Estimates, from a fitted model

# ML-estimated Debye temperature [kelvin]; ML-estimated volume per atom [Å³]; ML-estimated ΔH_f [eV/atom]
BaCu3Ru4O12, 472 10.7 -1.29
Re3Ge, 291 14.5 0.06
Li3Si13, 557 18.5 -0.08
Ir4Sn3Te, 237 18.9 -0.27
CdRu3C, 374 13.2 0.11
SNb2Ta, 333 16.5 -0.63
Os7Ce0.18Tm2.82, 250 17.3 -0.28
KBi, 127 39 -0.44